Crystal & Space group & Theory & Result \\
\hline
Al2InRh3 & P4/mmm & ML-DFT (r2SCAN) & plasma frequency 4.78 eV \\
In3V13 & Amm2 & ML-DFT (r2SCAN) & plasma frequency 1.65 eV \\
Ce3Ga2Sn3 & P-62m & ML-DFT (r2SCAN) & plasma energy in r2SCAN 2.23 eV \\
BMg2ScTe & P4/mmm & ML-r2SCAN+rVV10 & plasma frequency 1.90 eV \\
CoPd3Zr2 & P63/mmc & ML-DFT (r2SCAN) & plasma frequency 2.41 eV \\
Sc4AuCBi & Cmcm & ML-r2SCAN, from the Fermi surface & mean plasma frequency 1.38 eV \\
Mg4Mn2Fe3Ag & P-3 & ML-DFT (r2SCAN) & plasma frequency 3.39 eV \\
Mg3Sr6Zn & P21/m & ML-DFT (r2SCAN) & plasma frequency 1.89 eV \\